Machine-learning estimates, not calculations

At the estimated HSE06 level, the nearest-neighbour configuration of one O atom in an interstitial position and S substituting for O in monoclinic ZrO2 (remark: shallow levels aren't counted) shows a transition level below conduction band (0/-2) of 2.2 eV.
At the ML-r2SCAN level, Si-site In with an adjacent Si vacancy, q = 0 in SiC (4H) shows a long-range migration barrier of 5.74 eV.
At the surrogate HSE06 level, a W_Hf substitution next to interstitial Li in HfO2 (Pca21) shows a fixed-charge binding energy (q = +3) of 0.04 eV.
According to ML-HSE06, K at an interstitial site paired with Re on the Al sublattice at nearest-neighbour distance in θ-Al2O3 has a binding energy (positive if they attract) (Re_Al(+2) + K_i(+1) → Re_Al–K_i(+3)) of -1.01 eV.
At the ML-estimated HSE06 level, the nearest-neighbour pair of Fe occupying one Si site and one Sn atom in place of a host Si atom in α-quartz SiO2 shows a pair binding energy (Fe_Si(+1) + Sn_Si(0) → Fe_Si–Sn_Si(+1)) of 0.17 eV.